These calculated values have been blurred a little, so none is exact.

Entry for the In$_{0.5}$Al$_{0.5}$P/In$_{0.5}$Ga$_{0.5}$P(001) heterostructure with an interfacial P atom replaced by Bi (1.55×10¹⁴ cm⁻²): approximate r²SCAN relative energy ΔE at the substitutional P site in the third atomic layer of In$_{0.5}$Ga$_{0.5}$P (main interface site taken as zero) = 0.04 eV.
Here the segregation energy relative to the bulk for Si$_{0.5}$Ge$_{0.5}$ contacted by amorphous Ti$_{0.50}$(Si,Ge)0.50 (sample 22) with Sb in place of Ge at site 3 of plane 5 (neighboring atoms: 2 Ge, 2 Si) is given by approximate r2SCAN (VASP, relaxed) as -0.35 eV.
Approximate HSE06 + spin-orbit coupling predicts the conduction band lineup (InAs measured from Al$_{0.75}$Ga$_{0.25}$Sb) for Al0.75Ga0.25Sb/InAs on GaSb(001) to be about -1.49 eV.
Turning to migration of the Co interstitial in HfSiO$_{4}$ (hafnium orthosilicate) (I4$_{1}$/amd, no. 141, zircon-type, charge state 0, unpaired electrons: 1), the approximate r²SCAN upper limit of the migration energy for three-dimensional diffusion amounts to about 1.94 eV.
Here the complex binding energy ($\mathrm{H_{i}}^{-1}$ + $\mathrm{H_{i}}^{+1}$ -> ($\mathrm{H_{i}}$-$\mathrm{H_{i}}$)$^{0}$, isolated defects minus complex) for a complex of H at an interstitial site and H at an interstitial site in alpha-aluminium oxide (R-3c, no. 167) is given by approximate PBE0 as about 2.9 eV.
For a system consisting of a complex of an Al-on-Hf substitution and a F-on-O substitution in ferroelectric orthorhombic hafnium dioxide, the approximate HSE06 metastable (-1/0) acceptor level below the conduction band is 0.3 eV.
What does approximate r2SCAN+rVV10 with HSE06 band edges give for the valence band lineup (LiNbO$_{3}$ measured from TiO$_{2}$) of R3c LiNbO3(11-20) on P42/mnm TiO2(100)? about -0.98 eV.
Entry for a complex of a Be-on-B substitution and a Si-on-B substitution in h-boron nitride: approximate HSE06 (0/+1) donor level above the valence band = about -0.46 eV.
The predicted interface segregation energy with respect to a bulk-like site in In$_{0.5}$Al$_{0.5}$As for the In$_{0.5}$Al$_{0.5}$As/In$_{0.5}$Ga$_{0.5}$As(001) heterostructure with an interfacial As atom replaced by Bi (0.72×10¹⁴ cm⁻²), using approximate r²SCAN, is about -0.21 eV.
